Predictions of a model fitted to DFT for real and hypothetical materials:

Within ML-HSE06+SOC, the interface of Al0.75Ga0.25As0.0625Sb0.9375 with AlxGa1−xAs (x = 0.375) on AlAs0.375Sb0.625(001) (remark: this method failed a lab check) is found to have an electron barrier from Al0.75Ga0.25As0.0625Sb0.9375 into Al0.375Ga0.625As of -0.58 eV.